Estimates, from a fitted model

For each compound: ML-estimated minimum direct gap [electron-volts]; ML-estimated highest phonon frequency [cm⁻¹]; ML-estimated band gap [electron-volts]; ML-estimated energy of formation [eV/atom]
Ba0.15Sr0.85TiO3 (barium strontium titanium oxide): 3.7 639 3.3 -3.47
La6Ga4O15 (lanthanum gallium oxide): 5.5 726 4.7 -3.21
La1.46Bi0.54S3 (lanthanum bismuth sulfide): 1.8 317 1.5 -1.86
Mn2Se2H6SO13: 4.3 2500 4.0 -1.33
RbBaPSe4: 2.7 436 2.8 -1.23